Rough figures, taken from calculations and perturbed at random

Within approximate HSE06, Ni_i diffusion in anatase titanium dioxide (I41/amd) (doubly positive, unpaired electrons: 2) is found to have a 3D migration barrier of 0.95 eV.
P migration by the interstitial mechanism in Ga2O3 (C2/m) (β-phase, charge +3) was studied in approximate HSE06, where its migration energy along [0 1 0] equals 1.92 eV.
Within approximate r²SCAN, vacancy-mediated S diffusion on the Si sublattice in 3C-silicon carbide (F-43m) (singly positive, unpaired electrons: 1) is found to have a 3D migration barrier of 5.7 eV.
Within approximate r²SCAN, Zn migration by the vacancy mechanism in NiSi (Pnma) (orthorhombic, on Ni's site, paired with a vacancy of Ni) is found to have a migration energy along [0 1 0] of 2.66 eV.
Within approximate r²SCAN, vanadium migration by the interstitial mechanism in SnO (P4/nmm) (tetragonal, charge +3) (remark: The search reached its limit of time before it had tried every likely hop, so a lower path is likelier than usual; r2SCAN's barrier changed by +0.93 eV from the smaller supercell to the larger, so it may not be converged in the cell's size; The lowest form's or the saddle's largest moves, in the smaller cell and then in HSE06, add up to over 0.8 Å, so HSE06's value is less sure) is found to have a migration energy barrier E_m parallel to the (0 0 1) plane of 1.63 eV.
Within approximate r²SCAN, Ge migration by the vacancy mechanism in TiSi2 (Fddd) (C54, on Ti's site, paired with a vacancy of Ti) is found to have a migration energy along [1 0 -1] of 3.08 eV.
Mn migration by the interstitial mechanism in BN (P63/mmc) (hexagonal, charge 0, unpaired electrons: 3) was studied in approximate r²SCAN, where its migration energy barrier E_m parallel to the (0 0 1) plane equals 0.81 eV.
As_i diffusion in rhombohedral lithium tantalate (R3c) (triply positive) was studied in approximate HSE06, where its 3D migration barrier equals 2.95 eV.